Crystal, Space group, System, Method, Remark, Result
ScPtSi2(130) surface, Cmcm, -, ML-DFT (r2SCAN), -, work function 4.35 eV
amorphous Ti35Te35Sn19Zn11 oxide, -, -, ML-DFT (r2SCAN), a learned potential made the glass, static dielectric constant 20.4
Pt, Fm-3m, dilute Pu solute, ML-DFT (r2SCAN), -, heat of solution from its element -2.50 eV
Nb4O5, Cmmm, (010) surface, ML-DFT (r2SCAN), -, work function 3.24 eV
trigonal K2GeF6, -, Sc atom occupying a Ge lattice site (ScGe), ML-hybrid DFT (HSE06), further charges may be stable, transition level above valence band (0/-1) 2.01 eV
"BaHfxGe1−xO3 (x = 0.5)–lead zirconate heterointerface, strained to SrZrO3 (001)", -, -, an ML model of a dielectric-dependent hybrid + spin-orbit coupling, this method failed a lab check, hole barrier from the first layer into the second -1.04 eV
Y2Sb2O, C2/m, -, ML-r2SCAN+rVV10, -, estimated band gap 0.00 eV
LiMn4Rh2Pt5, P4/mmm, -, ML-DFT (r2SCAN), -, bulk modulus 175 GPa
Cu5Au4Sn(110) surface, P-4m2, -, ML-RPBE, -, adsorption energy of Cl by RPBE -0.51 eV
V3Tc on amorphous HfO2, -, -, ML-DFT (r2SCAN), a learned potential made the glass, unrelaxed work of separation 3.23 J/m²
CaBi2O4, C2/c, Ce atom occupying a Ca lattice site (CeCa), ML-r2SCAN with HSE06 band edges, further charges may be stable, transition level above valence band (+1/0) 3.48 eV
TaMo2Te5I, Pmmn, -, ML-r2SCAN+rVV10, -, bulk modulus 36.1 GPa
BaGd2PtO5, P4/mbm, "Ba on Pt's site, in the growth that favours it most", ML-r2SCAN with HSE06 band edges, further charges may be stable, formation energy with Fermi level in mid gap 3.58 eV
BaZrN2, P4/nmm, "Al atom occupying a Zr lattice site (AlZr), optimal growth conditions for forming the defect", ML-r2SCAN with HSE06 band edges, further charges may be stable, formation energy with Fermi level in mid gap 1.93 eV
Ca2Ru3Ga5, Ibam, -, ML-DFT (r2SCAN), -, plasma frequency 2.18 eV
Sc5Al6, Cmmm, -, ML-DFT (r2SCAN), -, shear modulus 54 GPa
B4H2KN3O, P1, -, ML-r2SCAN+rVV10, -, bulk modulus 51.3 GPa
amorphous O50Si35H10B5 (density 2.181 g/cm³), -, -, ML-r2SCAN+rVV10, a learned potential made the glass, Young's modulus 70 GPa
amorphous Si28Ge14Se58, -, -, ML-DFT (r2SCAN), a learned potential made the glass, static dielectric constant 8.8
MnCu7(001) surface, I4/mmm, -, ML-DFT-PBEsol, -, work function 4.53 eV
MnFe2Ga3(001) surface, C2/m, -, ML-DFT (r2SCAN), -, surface energy 1.45 J/m2
Pd5Zn2Al, Pbam, "neutral Pd vacancy, Pd-rich", ML-DFT (r2SCAN), -, formation energy 1.52 eV
amorphous Sb11Te73Se16, -, -, ML-r2SCAN with HSE06's shift, a learned potential made the glass; this method failed a lab check, estimated Tauc gap 0.55 eV
amorphous 64.8B2O3–25.7Al2O3–9.5ZnO (mol%), -, -, ML-r2SCAN with HSE06's shift, a learned potential made the glass; this method failed a lab check, estimated Tauc gap 6.75 eV